Surrogate-model predictions

At the surrogate HSE06 level, the N_C-Sb_Si pair in 4H-SiC (remark: shallow levels aren't counted) shows a +1/0 charge-state transition energy above the VBM of 2.18 eV.
At the estimated HSE06 level, an extra, interstitial nickel atom beside an extra, interstitial manganese atom in baddeleyite-type HfO2 shows a binding energy in the neutral charge state of 0.48 eV.
At the estimated HSE06 level, F on N's site next to interstitial Ni in wurtzite GaN (P63mc) shows a neutral binding energy of 0.75 eV.
According to ML-estimated HSE06, substitutional F on the N site and Al substituting for B side by side in cubic BN (remark: shallow levels aren't counted) has a ε(+2/+1) referenced to the valence band edge of 3.18 eV.
According to ML-predicted HSE06, Sn on Zr's site next to interstitial N in monoclinic ZrO2 has a binding energy of the pair in charge state +1 of 0.31 eV.
At the surrogate DFT-HSE06 level, Al at the In position paired with vanadium at an interstitial site in c-indium oxide shows a complex binding energy for Al_In[0] + vanadiumᵢ[+3] ⇌ (Al_In–vanadiumᵢ)[+3] (positive means attraction) of 0.59 eV.
According to ML-estimated HSE06, a single Sr atom replacing Si with an extra O atom between lattice sites as its nearest neighbour in alpha-quartz SiO2 (P3221) has a binding energy for Sr_Si(-1) + O_i(0) → Sr_Si–O_i(-1) of 2.24 eV.
At the estimated HSE06 level, the Sc_Al-Y_La complex in rhombohedral LaAlO3 (R-3c) (remark: shallow levels aren't counted) shows a transition level above valence band (+2/+1) of 0.08 eV.
At the estimated HSE06 level, the C_O substitutional defect adjacent to one Na atom in an interstitial position in hexagonal La2O3 shows a binding energy for all-neutral constituents of 2.45 eV.
According to estimated HSE06, P(i)^-1 in wurtzite ZnO has a migration barrier of 1.17 eV.
At the ML-HSE06 level, the Ti_Zn-V_Zn complex in zinc-blende ZnS (remark: shallow levels aren't counted) shows a (+2/0) level measured from the valence band maximum of 0.21 eV.
At the ML-predicted HSE06 level, substitutional Ba on the Hf sublattice paired with a H interstitial in HfZrO4 (Pc) (an ordered alloy) (remark: shallow levels aren't counted) shows a transition level above valence band (-1/-3) of 4.04 eV.